ordered Zr₁.₅Ti₁.₅Ta₂Bi in Pmn2₁, No. 31 by ML-r2SCAN => energy of formation -0.08 eV per atom
RaPd₂O₂S in P2₁/m, No. 11 by ML-r2SCAN+rVV10 => energy of formation -1.43 eV per atom
ZnSnSiO5 in C2/c by ML-r2SCAN+rVV10 => energy of formation -2.25 eV per atom
CsYF₆ in R-3, No. 148 by ML-r2SCAN => energy of formation -3.09 eV per atom